These calculated values have been blurred a little, so none is exact

[approximate r2SCAN] Ag (space group Fm-3m), Ni_Ag bound to a nearest-neighbour Ag vacancy, fcc: kinetic barrier to long-range diffusion (in all three dimensions) = 0.41 eV